Estimated by a model fitted to DFT

ML-hybrid DFT (HSE06) gives the As–Sb complex (As_N–Sb_Ga) in wurtzite GaN in P6₃mc a binding energy ((As_N–Sb_Ga)⁺² formed from As_N⁰ + Sb_Ga⁺², > 0 is attractive) of 0.01 eV.